Machine-learning estimates, not calculations

film of MoSi2-type TaNi2(001) on monoclinic ZrTe3(001); ML-r²SCAN+rVV10; work of separation W_sep: 1.7 J/m²
film of cubic SrTiO3(110) on fluorite CaF2(110); ML-r²SCAN+rVV10; work of separation W_sep: 0.9 J/m²
film of fcc Rh(100) on monoclinic Nb6C5(021); ML-r²SCAN+rVV10; work of separation W_sep: 4.2 J/m²
film of cubic LiZn(100) on rock-salt LiF(100); ML-r²SCAN+rVV10 (remark: this method failed a lab check: work of separation); work of separation W_sep: 0.4 J/m²
film of hexagonal BeO(0001)A on rhombohedral Ba2PCl(01-12); ML-r²SCAN+rVV10; work of separation W_sep: 0.7 J/m²
film of cubic ScAs(100) on tetragonal Ba3TiS5(001); ML-r²SCAN+rVV10 (remark: this method failed a lab check: work of separation); work of separation W_sep: 0.7 J/m²
film of orthorhombic BaSiN2(010) on rock-salt NaI(110); ML-r²SCAN+rVV10; work of separation W_sep: 0.4 J/m²
film of hexagonal NbB2(10-11) on cubic CdF2(111); ML-r²SCAN+rVV10 (remark: this method failed a lab check: work of separation); work of separation W_sep: 1 J/m²
SiO2(101) (α-cristobalite structure) covered by Al(001); ML-r²SCAN+rVV10 (remark: this method failed a lab check: a work of adhesion's change between two substrates); work of separation W_sep: 0.2 J/m²
Si3N4(10−10) (β-silicon nitride structure) covered by AgMg(110); ML-r²SCAN+rVV10 (remark: this method failed its lab check); work of separation W_sep: 1.7 J/m²
film of trigonal PtSe2(0001) on cubic GaN(100); ML-r²SCAN+rVV10 (remark: this method failed a lab check: work of separation); work of separation W_sep: 1.2 J/m²
film of trigonal Zr5Te6(11-20) on tetragonal InBi(001); ML-r²SCAN+rVV10; work of separation W_sep: 1.2 J/m²
film of tetragonal TeO2(101) on cubic CsF(100); ML-r²SCAN+rVV10; work of separation W_sep: 0.4 J/m²
film of cubic Ni3Ge(111) on cubic Xe(100); ML-r²SCAN+rVV10 (remark: this method failed a lab check: work of separation); work of separation W_sep: 0.3 J/m²
film of tetragonal TaO2(110) on hcp Os(0001); ML-r²SCAN+rVV10; work of separation W_sep: 2.3 J/m²
film of AlB2-type YSi2(10-11) on orthorhombic InS(010); ML-r²SCAN+rVV10 (remark: this method failed a lab check: work of separation); work of separation W_sep: 1 J/m²
P63/mmc Ho(10-10) on Pnma SrZrO3(010); ML-r²SCAN+rVV10 (remark: this method failed a lab check: work of separation); work of separation W_sep: 2 J/m²
W2B(101) (CuAl2 type) covered by CuPd(110); ML-r²SCAN+rVV10 (remark: this method has passed no lab check, and failed one on pairs that react); work of separation W_sep: 4.3 J/m²
Fd-3m ZrW2(100) on Pnnm CuSe2(010); ML-r²SCAN+rVV10; work of separation W_sep: 4.2 J/m²
film of hexagonal Ru7B3(0001) on fluorite CaF2(111); ML-r²SCAN+rVV10 (remark: this method failed a lab check: work of separation); work of separation W_sep: 1.1 J/m²
film of L12 VIr3(110) on tetragonal Pd4Se(100); ML-r²SCAN+rVV10; work of separation W_sep: 4.5 J/m²
film of cubic SrTl(100) on rhombohedral ZrCl2(0001); ML-r²SCAN+rVV10 (remark: this method failed a lab check: work of separation); work of separation W_sep: 0.5 J/m²
Ca(111) on LaGaO3(120) (orthorhombic perovskite structure); ML-r²SCAN+rVV10 (remark: this method failed a lab check: a work of adhesion's change between two substrates); work of separation W_sep: 2.1 J/m²
film of C15 ZrW2(110) on hexagonal Zr(0001); ML-r²SCAN+rVV10; work of separation W_sep: 4.5 J/m²